Surrogate-model predictions

Within ML-r²SCAN, a (111)-oriented Al₂CuIr surface (#123) is found to have a workfunction of 4.85 eV.